Machine-learning estimates, not calculations

{"formula": "cubic diamond (carbon)", "case": "Ge_C-Te_C pair", "xc": "ML-HSE06", "complex binding energy for (Ge_C-Te_C)^{+1} formed from Ge_C^{0} + Te_C^{+1} (energy cost of separating the pair) [eV]": -1.34}